{"formula": "Co(0001) on HfSi2(111) (C49 structure)", "xc": "ML-r2SCAN+rVV10", "remark": "this method failed a lab check", "work of interfacial separation per unit area [J/m^2]": 3.56}
{"formula": "Rh5Ba2B4 (001)", "sg": "Fmmm, orthorhombic", "xc": "ML-r2SCAN", "E_vac − EF [eV]": 2.58}
{"formula": "Se10H8Cl4O6Pb", "sg": "C2/c", "case": "H vacancy", "xc": "ML-r2SCAN+rVV10 with HSE06 band edges", "remark": "further charges may be stable", "ε(+/0) − Ev [eV]": 0.77}
{"formula": "melt-quenched amorphous Se-As-Te-Si (21 at.% As, 17 at.% Te and 6 at.% Si, balance Se)", "xc": "an ML model of a learned potential", "mass density ρm [g/cm^3]": 4.33}